Surrogate-model predictions

Crystal	Space group	Case	Functional	Remark	Result
4H-SiC	P63mc	Bi_C-Si_C complex	ML-predicted HSE06	shallow levels aren't counted	ε(+3/+2) − E_V 0.14 eV
o-HfO2	Pca21	interstitial N atom immediately neighbouring the As_Hf substitutional defect	ML-estimated HSE06	-	fixed-charge binding energy for As_Hf(+1) + N_i(+3) → As_Hf–N_i(+4) 0.73 eV
θ-Al2O3	-	interstitial Cr atom in the first coordination shell of the Si_Al substitutional defect	surrogate HSE06	-	binding energy (positive if they attract) (Si_Al(0) + Cr_i(0) → Si_Al–Cr_i(0)) 1.18 eV